Crystal & Symmetry & Case & Theory & Remark & Result \\
\hline
PtPdP & Pnma & (112) surface & ML-r2SCAN & - & specific surface energy 0.86 J/m² \\
Li$_3$MoN$_3$ & #7 & (010) surface plane & ML-r2SCAN & - & IP 4.41 eV \\
interface of InGaAs (87.5% In) with In$_{0.8125}$Al$_{0.1875}$As$_{0.8125}$P$_{0.1875}$, (001) orientation, at the in-plane lattice constant of In$_{0.75}$Al$_{0.25}$As & - & - & ML-HSE06 + SOC & this method failed a lab check & valence-band offset (In$_{0.875}$Ga$_{0.125}$As minus In$_{0.8125}$Al$_{0.1875}$As$_{0.8125}$P$_{0.1875}$) 0.19 eV \\
B$_6$SbAsS$_4$ & #99 & - & ML-r2SCAN & - & bulk modulus K 92 GPa \\
Te-Se-P glass (36 at.% Se and 28 at.% P, balance Te) & - & - & ML-r²SCAN with HSE06's shift & a learned potential made the glass; this method failed a lab check & predicted E$_g$ (Tauc) 0.92 eV \\
Ta$_2$B contact on AlGaN$_2$(10$\bar{1}$0) & - & - & ML-r2SCAN & - & interfacial energy 1.73 J/m² \\
Rb$_3$CeU$_2$O$_9$ & #156 & (0001) surface plane, from the bulk band edges & ML-HSE06 & - & IP 3.94 eV \\
Mo$_3$Os contact on Si(001), with segregated La & - & - & ML-r2SCAN & - & interfacial energy 0.50 J/m² \\
Te2PdPt & P-6m2 & - & ML-r2SCAN & - & shear elastic modulus 25.2 GPa \\
amorphous Si0.9Ho0.1O1.95 on 3C-SiC & - & - & ML-r²SCAN with hybrid band edges & a learned potential made the glass; this method failed a lab check; 4f levels left out & conduction band offset (Si$_{0.9}$Ho$_{0.1}$O$_{1.95}$ minus 3C-SiC) 3.53 eV \\
Ca$_3$WN$_4$ & #120 & - & ML-r2SCAN & - & conduction-band effective mass 1.07 m_0 \\
Mg(0001)/Nb$_2$O$_5$(110) interface & - & - & ML-r²SCAN+rVV10 with HSE06 band edges & - & n-type Schottky barrier 0.33 eV \\
P6222 NbSi2(10-10) on R-3m B6O(10-11) & - & - & ML-r²SCAN+rVV10 with HSE06 band edges & this method failed a lab check & n-type Schottky barrier 1.21 eV \\
C$_{14}$H$_{13}$CuN$_3$OS & #2 & (01$\bar{1}$) surface plane & ML-r2SCAN & - & IP 4.77 eV \\
Mn3Al4 & I4/mmm & - & ML-r2SCAN & without LO-TO splitting & top zone-centre optical mode 371 1/cm \\
Ba$_3$Ni gate electrode on a-Al$_2$O$_3$ & - & - & ML-r2SCAN & a learned potential made the glass & rigid work of separation 2.21 J/m² \\
Sc$_2$AuRu & #225 & neutral ruthenium vacancy, Ru-rich & ML-r²SCAN+rVV10 & - & ΔE$_f$ 1.26 eV \\
CdTiO$_3$ & #161 & hydrogen interstitial & an ML model of the study of a defect (r²SCAN, against HSE06's band edges) & further charges may be stable & defect formation energy for a midgap Fermi level, minimized over the allowed atomic chemical potentials 0.32 eV \\
Rh3Se8 on AlN(10-10) & - & - & ML-r²SCAN with HSE06 band edges & this method failed a lab check & n-type Schottky barrier 3.05 eV \\
lanthanum titanium tantalum oxide glass (Ti/(La+Ti+Ta) = 0.33, Ta/(La+Ti+Ta) = 0.14) & - & - & ML-r²SCAN with HSE06's shift & a learned potential made the glass; this method failed a lab check & predicted E$_g$ (Tauc) 4.65 eV \\
ZrHfAlON glass (15.1 at.% Zr, 13.3 at.% Hf, 6.7 at.% Al, 61 at.% O and 3.9 at.% N) & - & - & ML-r²SCAN with HSE06's shift & a learned potential made the glass; this method failed a lab check & predicted E$_g$ (Tauc) 4.45 eV \\
MoP(10$\bar{1}$0) on top of Zn$_2$Ge(100) (Pnma) & - & - & ML-r²SCAN+rVV10 & this method failed a lab check & ideal work of separation 1.53 J/m² \\
Ti$_6$PtPb & #210 & (110) surface plane & an ML model of the study of adsorption in HSE06+D4 (starting from r²SCAN's structures) & - & O adsorption energy (HSE06+D4) -3.65 eV \\
MgZn$_3$S$_4$ & #139 & sulfur vacancy, at the allowed chemical potentials that minimize its formation energy & ML-r²SCAN with HSE06 band edges & further charges may be stable & defect formation energy E^f for a mid-gap Fermi level 0.45 eV \\
Ir(001) on YAlO3(010) (orthorhombic perovskite structure) & - & - & ML-r²SCAN+rVV10 with HSE06 band edges & - & n-type Schottky barrier 4.30 eV \\
InGaO3 & C2/m & (100) surface & an ML model of the study of adsorption in HSE06 (starting from r²SCAN's structures) & - & NH$_3$ adsorption energy (HSE06) -0.73 eV \\
Ta$_3$Zr$_4$C$_2$ & #139 & - & ML-r2SCAN & - & bulk modulus K 160 GPa \\
VPt3 on ZnO(000-1) & - & - & ML-r²SCAN with HSE06 band edges & this method failed a lab check & n-type Schottky barrier 0.33 eV \\
TiVRhAl & #8 & 300 K & ML-r2SCAN & - & isotopically pure lattice thermal conductivity 15.8 W/(m·K) \\
CoAl$_{15}$Sb$_{12}$P$_4$ & #160 & - & ML-HSE06 & - & predicted band gap 0.32 eV \\
IrTe$_2$ contact on InAlP$_2$(110) & - & - & ML-r2SCAN & - & interfacial energy 0.59 J/m² \\
amorphous Al37Sr24Hf22Ga17 oxide & - & - & ML-r²SCAN with HSE06's shift & a learned potential made the glass; this method failed a lab check & predicted E$_g$ (Tauc) 5.19 eV \\